ML estimates (not simulated directly).

ML-r²SCAN+rVV10 run on stack of two ThTe4I monolayers (remark: this method failed a lab check) finished: interfacial work of separation = 0.276 J m-2
ML-r²SCAN run on MgAgBi2 (#123) finished: modulus of rigidity (G) = 9.3 GPa
ML-r²SCAN run on CaTa2O6 (#162) finished: static relative permittivity = 17.0
ML-r²SCAN+rVV10 with HSE06 band edges run on Ag(111) on fluorite-structured CeO2(111) finished: n-SBH = 0.84 eV
an ML model of a learned potential run on amorphous Y0.54Si0.46O1.346N0.256 finished: mass density ρm = 4.13 g/cc
ML-r²SCAN+rVV10 run on Sr21Sc7AlCdSiAs24 (#62) (remark: without LO-TO splitting) finished: top zone-centre optical mode = 369 cm-1
ML-r²SCAN run on CaRuO3(O2) (#12), (10-1) slab finished: surface energy = 0.27 J m-2
ML-r²SCAN run on YRh2–c-BN(110) interface finished: interface energy E_int = 3.49 J m-2
ML-r²SCAN run on Sc3Ti4VSi4 (11-20) (#160) finished: surface energy = 1.77 J m-2
ML-r²SCAN+rVV10 run on Ca3(BO3)2 (#2) finished: ΔEf = -3.16 eV per atom
ML-r²SCAN+rVV10 run on amorphous Zn28S72 (remark: a learned potential made the glass) finished: elastic modulus = 24.2 GPa
ML-r²SCAN run on Ti (#194), Au at infinite dilution finished: enthalpy of dissolution of the solute from its elemental form = -0.86 eV
ML-r²SCAN+rVV10 with HSE06 band edges run on MgInSbS (#160), nitrogen-for-sulfur substitution, optimal growth conditions for forming the defect (remark: further charges may be stable) finished: E_form (EF at midgap) = 1.47 eV
ML-r²SCAN+rVV10 run on CsHoS2 (#194) finished: modulus of rigidity (G) = 29.3 GPa
ML-r²SCAN run on SrSO4 (Pnma), (210) surface finished: surface energy = 0.46 J m-2
ML-r²SCAN with HSE06 band edges run on ZrNi3–F-terminated diamond(001) interface (remark: this method failed a lab check) finished: n-SBH = 0.84 eV